Estimates, from a fitted model

# ML-estimated high-frequency dielectric constant; ML-estimated volume per atom [Å³]; ML-estimated fusion temperature [kelvin]; ML-estimated band gap energy [eV]
BeO2 | 2.80 7.96 1245 6.6
Fe0.8Ni2.2O8P2 | 3.13 10.84 1411 3.3
Li1.9Na0.1O | 2.69 8.55 1472 6.8
CsAg2Br3 | 3.33 32.8 623 3.6
KBaAs | 7.1 35.9 1277 1.0
Br3N | 4.66 29.6 249 2.8
Cd3AuBr9 | 4.29 30.1 635 2.4
Ce2O6S | 3.28 13.53 1841 3.4
In0.89Ga0.11P | 9.3 24.8 1263 1.5
Cs3NdZnBr8 | 3.04 36.9 915 4.9
iron trihydride | 7.4 5.73 793 2.8
BLa3S3Te3 | 7.8 27.1 1511 1.4
B3O6Tm | 3.10 9.51 1491 6.9
Re3P7 | 18.0 14.59 1933 0.61
BaSc12Sn3S22 | 7.6 21.6 1608 1.7
AlVO4 (C2/m) | 4.16 11.09 1496 3.2
As2Hg2O5 | 4.34 16.49 783 3.0
Cr2NiS5 | 13.3 15.98 1314 0.53
KVO2(SeO3) (Pbcm) | 3.57 15.32 877 2.5
Ba3CeOs2O9 | 6.3 14.66 1932 0.70
MgSm2O4 (I4/mmm) | 4.10 13.06 2306 5.1
O4Y2Zn | 3.61 14.17 2195 4.7
Zr0.24Ti0.76PbO3 | 5.8 13.20 1393 3.8
K8O6Pt | 3.06 19.43 1052 1.7
As4Ge3 | 15.0 22.9 878 0.8
Rb2Cu2S3O12 | 2.71 14.02 934 2.9
Ga3AsS3 | 6.6 21.8 1338 2.3
GeTe0.2Se0.8 | 28.7 24.4 858 0.75
O3TiTm | 4.28 11.39 2384 1.3
copper(II) hexafluoroarsenate | 1.97 13.25 448 4.1
Ti0.99Sn0.01O2 | 6.2 10.66 2064 3.2
RbTlTe4 | 11.5 37.2 761 0.8